Within ML-r2SCAN, Sc in Cu at 800 K is found to have a grain-boundary segregation free energy ΔG_seg of -0.79 eV.
Within ML-r2SCAN, In₂CoPd₅ (#55) is found to have a plasma energy ħω_p of 3.49 eV.
Fm-3m Au(100) on P21/c Ca3WO6(001), fit 2 was studied in ML-r2SCAN+rVV10 with HSE06 band edges (remark: this method failed a lab check), where its n-type Schottky barrier height equals 1.70 eV.
Within ML-r2SCAN, Rh₄PdIr₃Sc₁₁ (#6) is found to have a compression modulus of 119 GPa.